{"compound": "MgMoAs", "space_group": "P-62m", "method": "ML-DFT-r2SCAN", "maximum plasma frequency [eV]": 3.29}
{"compound": "orthorhombic BaCa8Zr6CuIr5", "space_group": "Cccm", "method": "ML-DFT-r2SCAN", "maximum plasma frequency [eV]": 2.27}
{"compound": "Tb2ReB6", "space_group": "Pbam", "method": "ML-DFT-r2SCAN", "maximum plasma frequency [eV]": 2.90}
{"compound": "hexagonal SrInPt", "space_group": "P6_3/mmc", "method": "ML-DFT-r2SCAN", "maximum plasma frequency [eV]": 5.71}
{"compound": "Lu21Co2Ni4Pd6", "space_group": "C2/c", "method": "ML-DFT-r2SCAN", "maximum plasma frequency [eV]": 2.01}
{"compound": "tetragonal Mg3Ti12Al", "space_group": "P4/mmm", "method": "ML-DFT-r2SCAN", "maximum plasma frequency [eV]": 2.00}
{"compound": "hexagonal Sc4AlSe2O", "space_group": "P-6m2", "method": "ML-DFT-r2SCAN", "maximum plasma frequency [eV]": 3.08}
{"compound": "monoclinic Ti8Ge2Bi", "space_group": "C2/m", "method": "ML-DFT-r2SCAN", "maximum plasma frequency [eV]": 1.57}